- Gd<sub>3</sub>BiO<sub>4</sub>I<sub>4</sub> (space group Amm2, #38): ML-DFT-r2SCAN electronic part of the relative permittivity at the r²SCAN level 5.05
- Ti(PO4)F (space group Pnma): ML-DFT-r2SCAN high-frequency dielectric constant 3.65
- MnAl<sub>2</sub>Sb<sub>2</sub>(AsO<sub>4</sub>)<sub>6</sub> (space group R-3, #148): ML-DFT-HSE06 high-frequency dielectric constant 2.97
- Ba2AgScO4 (space group P4/mmm): ML-DFT-r2SCAN electronic part of the relative permittivity at the r²SCAN level 4.48
- BaNiNF (space group R3m, #160): ML-DFT-r2SCAN high-frequency dielectric constant 5.97
- NaLiCr<sub>2</sub>O<sub>7</sub> (space group I4, #79): ML-r²SCANh high-frequency dielectric constant 3.00
- CuTa<sub>3</sub>O<sub>8</sub> (space group C2/c, #15): ML-DFT-r2SCAN high-frequency dielectric constant 6.49
- Th7V15Cu3O53 (space group P4/nbm): ML-DFT-r2SCAN electronic part of the relative permittivity at the r²SCAN level 4.72